Calculated results with some random noise added

crystal & space group & system & method & result \\
\hline
ZrSiO₄ & No. 141 & Liᵢ migration, zircon-type, q=+1 & approximate HSE06 & migration barrier along [0 0 1] 0.09 eV \\
SiC & No. 186 & silicon-vacancy-assisted migration of silicon-site gallium, 4H, q=-1, unpaired electrons: 2 & approximate HSE06 & migration barrier in the (0 0 1) plane 5.69 eV \\